Estimated by a model fitted to DFT

ML-r2SCAN+rVV10 run on tetragonal CdAs2 (100)/orthorhombic BaCu2Se2 (001) stack finished: work of interfacial separation = 1 J/m2
ML-r2SCAN+rVV10 run on hexagonal Ta3AlC2 (0001)/hexagonal Zn (0001) stack finished: work of interfacial separation = 3.4 J/m2